A fitted model's guesses for materials that may not exist (not simulated directly):

A (0 0 1) slab of SSc3Se3 (space group #2) was studied in ML-r2SCAN+rVV10, where its E_surf equals 0.67 J/m².

Al2InO5 (space group #4) was studied in ML-r2SCAN+U+rVV10, where its predicted bandgap energy equals 2.51 eV.

melt-quenched amorphous ZnO–In2O3–HfO2–TiO2 (39.5 mol% ZnO, 13 mol% In2O3, 24.9 mol% HfO2, 22.6 mol% TiO2) was studied in ML-r2SCAN+rVV10 (remark: a learned potential made the glass), where its formation energy per atom (E_form) equals -2.60 eV atom⁻¹.

Within ML-r2SCAN+rVV10 with HSE06 band edges, the PdBi2/ML ZrNCl junction (remark: this method failed a lab check) is found to have an n-type SBH of 0.14 eV.